Estimates, from a fitted model

For each compound: ML-estimated bulk modulus [GPa]; ML-estimated enthalpy of formation [eV/atom]; ML-estimated characteristic Debye temperature [K]; ML-estimated thermal conductivity [W/m·K]; ML-estimated tensile modulus [GPa]
Ta2Zr | 143 -0.05 182 16.3 90
Zr0.2Hf1.8I | 45.3 -0.64 187 3.10 72
CaFePF | 83 -2.1 427 4.25 120
Ir2SeO5 (Cc) | 142 -0.8 321 6.6 140
Zn6SiRhRu3 | 159 -0.32 341 12.8 180
Sm1.99Bi0.01Ge2O7 | 139 -2.9 432 2.42 150
LaFeBiO0.93F0.07 | 77 -1.7 228 2.15 90
Bi3Dy2Na3O9 | 59 -2.2 286 1.40 80
Gd0.47Ge0.53B0.44Pd3 | 156 -0.66 253 17.4 130
Al0.28Ga0.72O4P | 39.3 -2.6 430 3.03 68
YGe2 | 76 -0.66 282 14.3 90
FeCaLiN2 | 87 -0.76 487 5.9 140
TlAl3 | 61 0.06 212 69 46
EuSe4Mo3S3 | 61 -1.0 255 3.13 90
BaCePO (P4/nmm) | 60 -2.5 254 1.51 80
NiLaO4 (I41/amd, no. 141) | 120 -2.0 384 5.3 120
GaGe2P3 | 46.9 -0.24 339 9.0 90
Be3Al1.92Cr0.08Si6O18 | 173 -3.2 799 9.0 200
Cr2MoSi4 | 187 -0.31 701 8.2 350
Te0.3Mo3Sb6.7 | 113 -0.10 285 4.51 150
Ga2Cr3O12 | 40.6 -1.8 399 4.42 72
Mg0.46Fe0.54O | 154 -2.2 605 7.4 190
CuSc2S4 | 89 -1.7 341 2.38 80
N2VGeO5 | 30.3 -1.3 328 3.31 47